Estimates, from a fitted model

# ML-estimated transverse velocity [km·s⁻¹]; ML-estimated bulk modulus [GPa]; ML-estimated Debye temperature Θ_D [K]; ML-estimated heat of formation [eV/atom]
In₄S₃: 2.00, 34, 225, -0.52
B₄N: 9.3, 210, 1400, -0.45
Y₂Ga: 2.56, 60, 276, -0.56
FeNiB₄: 4.89, 240, 766, -0.23
AuH₉C₃: 1.45, 10, 212, 0.03
Zr₃GeC₂: 4.19, 180, 560, -1.0
CrAg₃: 1.90, 90, 242, 0.12
Te₀.₀₈W₀.₉₂O₃: 3.45, 90, 391, -2.1